Neither calculated nor measured, every value below is a machine-learned model's estimate of what the named method would find. Some random noise has been added.

In the case of a substitutional Zr impurity at the Ge site complexed with a Ge monovacancy in zinc-blende Si0.5Ge0.5 (an ordered alloy), the binding energy (positive if they attract) (between neutral defects) from ML-predicted DFT-HSE06 is 2.68 eV.
The ML-predicted DFT-HSE06 number for the complex binding energy (neutral defects, positive = bound) of Na on Ge's site next to interstitial Co in diamond-cubic Ge (Fd-3m) is 1.9 eV.
The short answer is that the ML-predicted DFT-HSE06 binding energy (positive if they attract) (between neutral defects) for the Na interstitial paired with substitutional Ag in Si-I is 1.4 eV.
According to ML-predicted DFT-HSE06, the E_bind (energy cost of separating the pair) for neutral pair from neutral constituents for a Pt–Y defect pair (Ptᵢ–Y_Si) in silicon-I equals 2.4 eV.
